ML estimates for real and hypothetical materials.

When sulfur dissolved at low concentration in α-Cr is calculated with ML-r2SCAN, the enthalpy of solution from the pure element is 1.29 eV. When the (0001) surface plane of Mn-Ag-Sn compound MnAg3Sn4 in No. 186 is calculated with ML-r2SCAN, the energy of oxygen adsorption with the regularized-restored SCAN (r²SCAN) functional is 0.62 eV.